AlAs0.9375P0.0625–Si0.15625Ge0.84375 heterointerface, pseudomorphic on GaAs(001)
functional: ML-HSE06+SOC
remark: this method failed a lab check
CBO (Si0.15625Ge0.84375 relative to AlAs0.9375P0.0625): 0.1 eV

In0.4375Ga0.5625P–InAs heterointerface, pseudomorphic on GaAs(110)
functional: ML-HSE06+SOC
remark: this method failed a lab check
CBO (InAs relative to In0.4375Ga0.5625P): -0.7 eV